Surrogate-model predictions

Formula & Symmetry & System & Method & Remark & Result \\
\hline
monoclinic HfO2 & - & As_Hf-Re_Hf pair & surrogate HSE06 & shallow levels aren't counted & E(0/-1) − E_VBM 4 eV \\
wurtzite GaN & - & interstitial N atom adjacent to substitutional C on the N site & ML-HSE06 & shallow levels aren't counted & E(+3/+2) − E_VBM 0.4 eV \\
alpha-Al2O3 & R-3c & Li on Al's site next to Zr on Al's site & ML-estimated HSE06 & shallow levels aren't counted & location of ε(0/-1) above the valence band edge 1.09 eV \\